Surrogate-model predictions

Calculations on Mo(110) deposited on TiC(110) with ML-r²SCAN+rVV10 (remark: this method has passed no lab check, and failed one on pairs that react) yield a reversible work per unit area to separate the interface into two free surfaces of 5.23 J m-2.

With ML-r²SCAN+rVV10, we obtain for TaAs(001) with a LaSn3(100) overlayer a work per unit area to separate the interface into two free surfaces of 3.29 J m-2.

Calculations on PdCoO2(0001) with a TaMoN(001) overlayer with ML-r²SCAN+rVV10 yield a work per unit area to separate the interface into two free surfaces of 3.53 J m-2.

With ML-r²SCAN+rVV10, we obtain for MnF2(101) with a RbLaS2(10-14) overlayer a work per unit area to separate the interface into two free surfaces of 0.63 J m-2.

Calculations on PbCl2(100) with a V(100) overlayer with ML-r²SCAN+rVV10 (remark: this method failed a lab check: work of separation) yield a work per unit area to separate the interface into two free surfaces of 1.54 J m-2.

With ML-r²SCAN+rVV10, we obtain for YZn(110) with a TiSi2(111) (Fddd) overlayer a work per unit area to separate the interface into two free surfaces of 2.64 J m-2.

Calculations on RuP2(010) with a ZrTe(11-20) overlayer with ML-r²SCAN+rVV10 (remark: this method failed a lab check: work of separation) yield a work per unit area to separate the interface into two free surfaces of 1.88 J m-2.

Calculations on Nb3Sn(100) with an Al(100) overlayer with ML-r²SCAN+rVV10 yield a work per unit area to separate the interface into two free surfaces of 3.38 J m-2.